Approximate values from a learned model for real and hypothetical materials (not first-principles results).

With ML-DFT-PBEsol, we obtain for cubic DyRuIn2(211) in Fm-3m, cubic a vacuum work function of 3.7 eV.
With ML-DFT-r2SCAN, we obtain for cubic LiAl2(221) in Fd-3m, cubic a vacuum work function of 3.9 eV.
With ML-DFT-r2SCAN, we obtain for the neutral Te vacancy (V_Te) in cubic ZnTe2 in Pa-3, cubic (Te-rich conditions) an E_form of 0.7 eV.
With ML-r2SCAN with HSE06 band edges, we obtain for LaZn5/Ge(110) (remark: this method failed a lab check) an E_c − E_F at the interface of 0.5 eV.
Calculations on TiN(001) on Sn-ended SrSnO3(010) (orthorhombic perovskite structure) with ML-r2SCAN+rVV10 with HSE06 band edges yield an E_c − E_F at the interface of 0.0 eV.
Calculations on one strontium and one tungsten atom with their lattice sites swapped in monoclinic Sr3WO6 in P2_1/c, monoclinic (charge: 0) with ML-DFT-r2SCAN yield a ΔE for site exchange of a nearby atom pair of 4.9 eV.
With ML-DFT-r2SCAN, we obtain for monoclinic ordered CoSe0.5S1.5(101) in Pm, monoclinic a vacuum work function of 5.4 eV.
With an ML model of the study of adsorption in HSE06+D4 (starting from r2SCAN's structures), we obtain for tetragonal ReCo5Ge2(112) in P4/mmm, tetragonal a F adsorption energy (HSE06+D4) of -0.9 eV.
With ML-DFT-r2SCAN, we obtain for NaMgCrAu2O6 in P-1 an electron band mass of 1.6 mₑ.
Calculations on rhombohedral NaAlSnP2 in R3m, rhombohedral with ML-HSE06 with spin-orbit coupling yield a predicted band gap of 1.3 eV.
With ML-DFT-r2SCAN, we obtain for cubic ZrTa3Re4 in Im-3m, cubic a plasma energy ħω_p of 6.0 eV.
With ML-DFT-r2SCAN, we obtain for Zr2Co/AlGaN2(0001) an interface energy E_int of -0.8 J/m².
With ML-DFT-r2SCAN, we obtain for nitrogen in iridium at 800 K a grain-boundary segregation free energy ΔG_seg of -1.1 eV.
With ML-r2SCAN+U and HSE06, we obtain for monoclinic Li4V3CoF16 in P2/c, monoclinic a low-frequency dielectric constant of 7.
With ML-r2SCAN+U+rVV10, we obtain for orthorhombic CdMn5FeO12 in Pcca, orthorhombic a bulk modulus K of 122 GPa.
With ML-r2SCAN+rVV10 with HSE06 band edges, we obtain for the trigonal Cs2PtC2(11-20)/tetragonal CuGaS2(103) interface an E_v(film) - E_v(substrate) of 0.7 eV.
Calculations on amorphous Sb50Ta43La7 oxide with ML-DFT-HSE06 (remark: a learned potential made the glass) yield a predicted band gap (tail states included) of 4.2 eV.
Calculations on CuPd2O5 in C2/c with ML-DFT-r2SCAN yield a rigidity modulus of 71 GPa.
Calculations on orthorhombic Ca6Al6Si7Pd7 in Cmmm, orthorhombic with ML-DFT-r2SCAN yield a plasma energy ħω_p of 3.3 eV.
With ML-DFT-r2SCAN, we obtain for Mo3P/SiGe(001) an interface energy E_int of 1.1 J/m².
With ML-r2SCAN+rVV10, we obtain for a dilute Ag impurity in rhombohedral Bi in R-3m, rhombohedral a heat of solution with respect to the pure elemental solute of 1.1 eV.
With ML-r2SCAN with HSE06's shift, we obtain for 43.9B2O3·56.1CaO glass (remark: a learned potential made the glass; this method failed a lab check) a predicted Tauc bandgap E_g of 6.7 eV.
With an ML model of a dielectric-dependent hybrid+SOC, we obtain for β-AlGaO3/β-Al0.75In0.25GaO3 on β-In0.5Ga1.5O3(001) (remark: this method failed a lab check) an E_c(second layer) - E_c(first layer) of -0.4 eV.
With ML-r2SCAN+U, we obtain for monoclinic Sr2W2O7 in C2/c, monoclinic a rigidity modulus of 74 GPa.
With ML-DFT-r2SCAN, we obtain for HfN/GaP(001) an interface energy E_int of 1.2 J/m².
Calculations on I41md NbAs(001) on I4/mcm Zr2Si(211) with ML-r2SCAN+rVV10 (remark: this method failed a lab check) yield a W_sep of 4.0 J/m².
Calculations on monoclinic BiMo2O6(20-1) in P2_1/c, monoclinic with ML-DFT-r2SCAN yield a vacuum work function of 4.8 eV.
With ML-r2SCAN+rVV10, we obtain for Fm-3m Cu(111) on Pnma GdAlO3(001) (remark: this method failed a lab check) a W_sep of 1.2 J/m².
With ML-HSE06+SOC, we obtain for the interface of Ga0.3125In0.6875P with AlSb0.4375As0.5625 (substrate: AlSb(001)) (remark: this method failed a lab check) an E_v(first layer) - E_v(second layer) of -0.1 eV.
Calculations on orthorhombic YRh2Zn in Cmcm, orthorhombic with ML-DFT-r2SCAN yield a rigidity modulus of 43 GPa.
With ML-r2SCAN+rVV10 with HSE06 band edges, we obtain for the rhombohedral RbLaS2(10-14)/cubic Si(100) interface an E_v(film) - E_v(substrate) of -2.0 eV.
Calculations on tetragonal KCaWReO8 in I-4, tetragonal with ML-DFT-PBEsol yield a rigidity modulus of 21 GPa.